ML estimates for known or invented materials (not first-principles results).

BaCa4O5 in C2/m by ML-r2SCANh -> electronic permittivity 3.51
R-3c Fe2O3(0001)/Fddd TiSi2(010) interface, lattice match 2 by ML-r2SCAN+rVV10 (remark: this method failed a lab check) -> work of separation 2.49 J/m²
Bi2 Cs3 F9 in P-1 by ML-r2SCAN and r2SCAN+rVV10 -> static dielectric constant 9.8
In0.1875Ga0.8125P0.3125Sb0.6875/In0.9375Al0.0625As0.5Sb0.5 heterostructure, pseudomorphic on In0.555Ga0.445As(110) by ML-HSE06 + spin-orbit coupling (remark: this method failed a lab check) -> electron barrier from the first layer into the second -0.38 eV
WNi4 on a BAs(110) substrate by ML-r2SCAN with HSE06 band edges (remark: this method failed a lab check) -> electron barrier 1.48 eV
N4 Sr4 Zr1 in P-1 by ML-r2SCAN+rVV10 -> formation energy -1.17 eV/atom
I4_1/a BaMoO4(001)/F-43m SiC(110) interface by ML-r2SCAN+rVV10 (remark: this method failed a lab check) -> work of separation 1.62 J/m²
amorphous Si56Mg44 oxide by ML-r²SCAN (remark: a learned potential made the glass) -> formation energy -2.92 eV/atom
Ag1 Al1 Hg2 Te4 in I-42m, Li incorporated on the Hg sublattice (Li(Hg)), under the most favorable growth conditions for the defect by ML-r2SCAN+rVV10 with HSE06 band edges (remark: further charges may be stable) -> formation energy with Fermi level in mid gap 0.19 eV
Si0.51Al0.41Y0.08O1.233N0.348 glass by an ML model of a learned potential -> density 2.93 g/cm³
In0.3125Ga0.6875As/Al0.625Ga0.375As0.5625Sb0.4375 heterostructure, pseudomorphic on GaAs(001) by ML-HSE06 + spin-orbit coupling (remark: this method failed a lab check) -> hole barrier from the first layer into the second -0.20 eV
AlAs0.9375Sb0.0625/Al0.1875Ga0.8125P0.5625Sb0.4375 heterostructure, pseudomorphic on Ge(110) by ML-HSE06 + spin-orbit coupling (remark: this method failed a lab check) -> hole barrier from the first layer into the second -0.67 eV